Note: every value here is a machine-learned estimate of the named method's result; none was calculated or measured. Some random noise has been added.

If ML-HSE06 is used for monoclinic HfO2 with interstitial Li sitting right next to a vacancy on the Hf sublattice, the resulting neutral-pair binding energy (positive when the pair is more stable than its separate neutral parts) is 6.32 eV.
ML-HSE06 | an extra O atom between lattice sites and one Zn atom in place of a host Al atom side by side in AlAs (F-43m) | pair binding strength (energy by which the neutral pair lies below its separate neutral constituents) | 0.6 eV
For one Ni atom in an interstitial position paired with Sb substituting for O at nearest-neighbour distance in CeO2 (Fm-3m), the pair dissociation energy (energy needed to split the neutral pair into isolated neutral defects) expected from ML-HSE06 is 1.9 eV.
The ML-HSE06 value of the complex binding energy (sum of the two neutral formation energies minus that of the neutral pair) for α-quartz SiO2 containing the Fe_i defect and the Pt_i defect as nearest neighbours is about 2.2 eV.
